Surrogate-model predictions

| Crystal | Symmetry | Case | Functional | Remark | Result |
|---|---|---|---|---|---|
| monoclinic HfO2 | P21/c | Fe on Hf's site next to a vacancy of O | ML-estimated HSE06 | shallow levels aren't counted | (0/-) charge transition level above the VBM 4.35 eV |
| 4H-SiC | P63mc, no. 186 | F_C–B_C | estimated HSE06 | - | pair binding energy for neutral pair from neutral constituents (isolated defects minus complex) 3.26 eV |